Surrogate-model predictions

monoclinic HfO2, silver-on-hafnium substitution complexed with a lanthanum-on-hafnium substitution by ML-predicted HSE06 (remark: shallow levels aren't counted) => (-4/-3) transition level above the valence band 2.39 eV